A fitted model's guesses (not first-principles results).

Within ML-r2SCAN, monoclinic Ga3AlO4F4 (No. 5) is found to have a predicted E_g of 4.09 eV.
The (10-10) surface of NaBiTc2O6 (R32) (from the bulk band edges) was studied in ML-HSE06, where its IP equals 5.39 eV.
Within ML-r2SCAN with HSE06 band edges, Sr incorporated on the Ag sublattice (Sr_Ag) in trigonal Ag2GaAlO4 (No. 164) (remark: further charges may be stable) is found to have a (0/+) defect level above the top of the valence band of 2.40 eV.
Migration of the Ga interstitial in rhombohedral Ga2S3 (gallium sesquisulfide) (No. 166) (ion charge: 2, path: the easiest) was studied in ML-HSE06 on a learned potential's paths, where its activation energy for migration equals 0.94 eV.
Within ML-HSE06, amorphous Sb15As9Te9Se67 (remark: a learned potential made the glass) is found to have a predicted E_gap (excl. tail states) of 1.62 eV.
A neutral O vacancy in Tl2CaO2 (P-3m1) (O-rich) was studied in ML-r2SCAN, where its defect formation energy equals 4.08 eV.
A (110) slab of monoclinic LiLaSe2 (No. 14) (from the bulk band edges) was studied in ML-r2SCAN+rVV10, where its IP equals 5.14 eV.
monoclinic Mg2PPdAuF12 (No. 5) was studied in ML-r2SCAN, where its hole mass equals 11.3 m_0.
monoclinic Cu24Ti3IrMo4Se32 (No. 8) was studied in ML-r2SCAN, where its modulus of rigidity (G) equals 18.2 GPa.
Within ML-r2SCAN, Ba6Y2Fe9Bi3Te4 (P4mm) is found to have a bulk resistivity at room temperature of 118 μΩ·cm.
monoclinic Zn4Te3S (No. 4) was studied in ML-r2SCAN+rVV10, where its predicted E_g equals 1.78 eV.
monoclinic IrSbS (No. 14) was studied in ML-r2SCAN, where its static ε_r equals 19.2.
Within ML-r2SCAN, Te2O5(SeO4) (P-1) is found to have an ε_∞ (r2SCAN) of 4.15.
A (103) slab of tetragonal Fe4Mn (No. 139) was studied in ML-r2SCAN, where its surface energy equals 2.34 J m-2.
crystalline Al3Os on Al2O3, with 7 interfacial O atoms per nm² was studied in ML-r2SCAN (remark: a learned potential made the glass; this method failed a lab check), where its EWF equals 3.67 eV.
Within ML-HSEsol, orthorhombic LiMg2AlS4 (No. 31) is found to have an optical dielectric constant of 3.80.